Estimates, from a fitted model

For each compound: ML-estimated zero-frequency dielectric constant; ML-estimated high-frequency dielectric constant; ML-estimated bandgap [eV]; ML-estimated formation enthalpy [eV/atom]
CsAuCl4O12 | 5.1 2.9 3.13 -0.29
MnPtSe2 | 16.0 12 1.00 -0.56
Cu3Pd0.02N0.95P0.05 | 11.7 10 1.29 0.17
Zr2.86N3.1O0.9 | 29.0 8 2.43 -2.21
Ta3Ga11O24 | 15.6 3.8 4.51 -2.45
Mn2NbInO6 | 21.5 4.7 2.45 -2.32
La5Ga2Co3O15 | 22.7 5.3 1.52 -2.78
K2CuBr4 | 5.9 3.4 1.70 -1.39
Ba5NbTa3S15 | 33.1 7.7 1.55 -1.71
Mg1.8Fe0.2024Ni0.0176SiO4 | 7.3 2.7 4.50 -3.09
SrCu3V4O12 | 52 10 0.33 -2.13
FeMn2O5 | 15.6 6.3 1.26 -1.87
GdAl3Tl4O12 | 19.5 5.0 2.76 -2.15
R-3c ErYO3 | 18.7 3.8 5.92 -3.93
Ba3Li4Sn3C2N10 | 13.9 4.5 2.59 -0.61
Ca4YB3Te10 | 12.7 7.0 1.32 -0.92